Machine-learning estimates for possibly hypothetical materials (not simulated directly)

RbBS3 (P2_1/c, no. 14), N-for-S substitution (NS) by ML-r2SCAN with HSE06 band edges (remark: further charges may be stable) => E(0/−) - E_VBM 1.3 eV
Ba5Sb4 (Cmce, no. 64), O-for-Sb substitution (OSb) by ML-r2SCAN+rVV10 with HSE06 band edges (remark: further charges may be stable) => E(0/−) - E_VBM 0.4 eV